Machine-learning estimates, not calculations

At the ML-estimated hybrid DFT (HSE06) level, Ba on Zr's site next to interstitial Cu in monoclinic ZrO2 in P21/c (remark: shallow levels aren't counted) shows a (−/3−) thermodynamic transition level above the valence band edge of 4.87 eV.
At the ML-predicted hybrid DFT (HSE06) level, substitutional S on the N site adjacent to a vacancy on the N sublattice in hexagonal GaN (remark: shallow levels aren't counted) shows a (+/0) thermodynamic transition level above the valence band edge of 2.57 eV.
At the ML-hybrid DFT (HSE06) level, Na on Ce's site next to interstitial vanadium (V, which isn't a vacancy) in ceria (CeO2) in Fm-3m (remark: shallow levels aren't counted) shows a (3+/2+) thermodynamic transition level above the valence band edge of 0.57 eV.
At the ML-estimated hybrid DFT (HSE06) level, Ga on Si's site next to Re on Si's site in α-quartz SiO2 in P3221 (remark: shallow levels aren't counted) shows a (−/2−) thermodynamic transition level above the valence band edge of 7.21 eV.
According to ML-estimated hybrid DFT (HSE06), As on Ga's site next to Mn on Ga's site in zinc-blende GaSb in F-43m (remark: shallow levels aren't counted) has a (0/−) thermodynamic transition level above the valence band edge of 0.67 eV.
According to ML-predicted hybrid DFT (HSE06), substitutional Na on the Ga site adjacent to substitutional Si on the Ga site in β-Ga2O3 in C2/m, monoclinic (remark: shallow levels aren't counted) has a (+/0) thermodynamic transition level above the valence band edge of 0.87 eV.
At the estimated hybrid DFT (HSE06) level, substitutional Lu on the Hf site adjacent to the Co interstitial in polar orthorhombic HfO2 in Pca21, orthorhombic (remark: shallow levels aren't counted) shows a (+/0) thermodynamic transition level above the valence band edge of 3.02 eV.
At the estimated hybrid DFT (HSE06) level, substitutional C on the Be site adjacent to substitutional Ti on the Be site in wurtzite BeO in P63mc, hexagonal (remark: shallow levels aren't counted) shows a (3−/4−) thermodynamic transition level above the valence band edge of 8.57 eV.
According to ML-hybrid DFT (HSE06), substitutional Li on the Al site adjacent to substitutional Sn on the Al site in alpha-Al2O3 in R-3c, rhombohedral (remark: shallow levels aren't counted) has a (+/0) thermodynamic transition level above the valence band edge of 0.83 eV.
At the estimated hybrid DFT (HSE06) level, substitutional P on the B site adjacent to substitutional P on the N site in c-BN (remark: shallow levels aren't counted) shows a (0/2−) thermodynamic transition level above the valence band edge of 5.56 eV.
According to ML-hybrid DFT (HSE06), substitutional P on the Al site adjacent to the Be interstitial in wurtzite AlN in P63mc, hexagonal (remark: shallow levels aren't counted) has a (2+/+) thermodynamic transition level above the valence band edge of 3.4 eV.
According to estimated hybrid DFT (HSE06), substitutional P on the Sr site adjacent to Sr on the O site in tetragonal SrTiO3 in I4/mcm, tetragonal (remark: shallow levels aren't counted) has a (7+/5+) thermodynamic transition level above the valence band edge of 1.64 eV.
According to surrogate hybrid DFT (HSE06), Nb on Y's site next to Si on Y's site in cubic Y2O3 in Ia-3 (remark: shallow levels aren't counted) has a (−/2−) thermodynamic transition level above the valence band edge of 5.33 eV.
According to surrogate hybrid DFT (HSE06), Se on a lattice site adjacent to the Cu interstitial in c-Si (remark: shallow levels aren't counted) has a (2+/+) thermodynamic transition level above the valence band edge of 0.11 eV.
At the ML-predicted hybrid DFT (HSE06) level, the H interstitial adjacent to the Na interstitial in diamond (C) (remark: shallow levels aren't counted) shows a (+/0) thermodynamic transition level above the valence band edge of 2.27 eV.
At the ML-estimated hybrid DFT (HSE06) level, substitutional F on the O site adjacent to substitutional Ga on the O site in wurtzite ZnO in P63mc, hexagonal (remark: shallow levels aren't counted) shows a (2+/0) thermodynamic transition level above the valence band edge of 1.37 eV.
At the ML-predicted hybrid DFT (HSE06) level, substitutional Cl on the N site adjacent to substitutional Sn on the Si site in Si2N2O in Cmc21, orthorhombic (remark: shallow levels aren't counted) shows a (0/2−) thermodynamic transition level above the valence band edge of 5.22 eV.
At the ML-estimated hybrid DFT (HSE06) level, substitutional C on the Si site adjacent to a vacancy on the Si sublattice in zircon-type HfSiO4 (remark: shallow levels aren't counted) shows a (−/4−) thermodynamic transition level above the valence band edge of 3.07 eV.
At the ML-estimated hybrid DFT (HSE06) level, substitutional N on the S site adjacent to substitutional Zr on the Zn site in zincblende ZnS in F-43m, cubic (remark: shallow levels aren't counted) shows a (+/−) thermodynamic transition level above the valence band edge of 2.79 eV.
At the surrogate hybrid DFT (HSE06) level, substitutional Cl on the Se site adjacent to the Na interstitial in 2H-WSe2 (remark: shallow levels aren't counted) shows a (2+/+) thermodynamic transition level above the valence band edge of 0.91 eV.
According to surrogate hybrid DFT (HSE06), substitutional Hf on the Cd site adjacent to substitutional Se on the Te site in zincblende CdTe in F-43m, cubic (remark: shallow levels aren't counted) has a (2+/0) thermodynamic transition level above the valence band edge of 1.39 eV.
According to ML-estimated hybrid DFT (HSE06), substitutional Al on the Mo site adjacent to substitutional Se on the S site in 2H-MoS2 (remark: shallow levels aren't counted) has a (2−/3−) thermodynamic transition level above the valence band edge of 1.05 eV.
According to ML-hybrid DFT (HSE06), a vacancy on the Si sublattice adjacent to the Cu interstitial in 4H-SiC in P63mc, hexagonal (remark: shallow levels aren't counted) has a (0/−) thermodynamic transition level above the valence band edge of 1.6 eV.
According to surrogate hybrid DFT (HSE06), a vacancy on the Si sublattice adjacent to the Be interstitial in zincblende SiGe in F-43m, cubic (alloy with ordered site occupancy) (remark: shallow levels aren't counted) has a (−/2−) thermodynamic transition level above the valence band edge of 0.89 eV.
At the surrogate hybrid DFT (HSE06) level, Be on Mg's site next to N on O's site in MgO in Fm-3m (remark: shallow levels aren't counted) shows a (4+/3+) thermodynamic transition level above the valence band edge of 0.04 eV.
At the estimated hybrid DFT (HSE06) level, substitutional Ti on the W site adjacent to a vacancy on the W sublattice in 2H-WS2 (remark: shallow levels aren't counted) shows a (0/−) thermodynamic transition level above the valence band edge of 0.06 eV.
According to surrogate hybrid DFT (HSE06), Br on O's site next to interstitial H in rutile GeO2 in P42/mnm (remark: shallow levels aren't counted) has a (2+/0) thermodynamic transition level above the valence band edge of 3.71 eV.
At the ML-predicted hybrid DFT (HSE06) level, substitutional S on the O site adjacent to substitutional Se on the O site in bixbyite In2O3 in Ia-3, cubic (remark: shallow levels aren't counted) shows a (6+/4+) thermodynamic transition level above the valence band edge of 0.48 eV.
At the surrogate hybrid DFT (HSE06) level, the C interstitial adjacent to the Ni interstitial in rutile TiO2 in P42/mnm, tetragonal (remark: shallow levels aren't counted) shows a (+/0) thermodynamic transition level above the valence band edge of 2.66 eV.
At the surrogate hybrid DFT (HSE06) level, substitutional C on the Ga site adjacent to the N interstitial in zincblende GaAs in F-43m, cubic (remark: shallow levels aren't counted) shows a (2+/+) thermodynamic transition level above the valence band edge of 0.01 eV.
According to ML-hybrid DFT (HSE06), Ca on In's site next to Hf on Ga's site in InGaZnO4 in P2/m (an ordered alloy) (remark: shallow levels aren't counted) has a (+/0) thermodynamic transition level above the valence band edge of 0.18 eV.
At the surrogate hybrid DFT (HSE06) level, Se on F's site next to Zn on Ca's site in CaF2 in Fm-3m (remark: shallow levels aren't counted) shows a (2+/+) thermodynamic transition level above the valence band edge of 2.07 eV.